# Values estimated by a neural network for real and hypothetical materials (not first-principles results)

* triclinic Ca(H2MoO4)2·H2O(0 0 1) surface (space group #2), from the bulk band edges: ML-HSE06 hybrid DFT ionization potential 7.63 eV
* monoclinic NaCuSi6As6(2 1 -1) surface (space group #10), from the bulk band edges: ML-HSE06 hybrid DFT ionization potential 5.08 eV
* trigonal Mg2CdS3(10-11) surface (space group #164), from the bulk band edges: ML-r2SCAN meta-GGA ionization potential 5.73 eV
* trigonal U2Ag4Te4Se5O15(10-10) surface (space group #143), from the bulk band edges: ML-r2SCAN meta-GGA ionization potential 5.95 eV
* triclinic Sb2As4S5O10(0 1 0) surface (space group #1), from the bulk band edges: ML-HSE06 hybrid DFT ionization potential 6.92 eV
* M-neodymium orthotantalate(1 1 -1) surface, from the bulk band edges: ML-HSE06 hybrid DFT (remark: 4f levels left out) ionization potential 6.19 eV
* Ca3Mg5Si8O24 (space group P1), (121) surface, from the bulk band edges: ML-r2SCAN meta-GGA ionization potential 7.48 eV
* orthorhombic Na3Be5ZnP9(3 0 1) surface (space group #43), from the bulk band edges: ML-r2SCAN+rVV10 ionization potential 4.70 eV
* triclinic Cd3Fe5Ga4S16(2 1 1) surface (space group #1), from the bulk band edges: ML-r2SCAN+rVV10 ionization potential 5.96 eV
* KMgVO4 (space group R-3), (2-1-16) surface, from the bulk band edges: ML-HSE06 hybrid DFT ionization potential 7.92 eV
* cubic Ba2YSbO6(1 1 1) surface (space group #225), from the bulk band edges: ML-r2SCAN meta-GGA ionization potential 3.20 eV
* Tm2TlCl3O3 (space group Pmmn), (001) surface, from the bulk band edges: ML-r2SCAN meta-GGA (remark: 4f levels left out) ionization potential 7.91 eV
* monoclinic CsEuAsTe3(1 0 -1) surface (space group #14), from the bulk band edges: ML-HSE06 hybrid DFT ionization potential 3.96 eV
* monoclinic Pb2OI2(1 0 -1) surface (space group #12), from the bulk band edges: ML-r2SCAN+rVV10 ionization potential 5.94 eV
* cubic Co2ZnMoO6(1 1 0) surface (space group #225), from the bulk band edges: ML-r2SCAN meta-GGA ionization potential 6.37 eV
* monoclinic In2VF6(1 0 -1) surface (space group #14), from the bulk band edges: ML-HSE06 hybrid DFT ionization potential 5.74 eV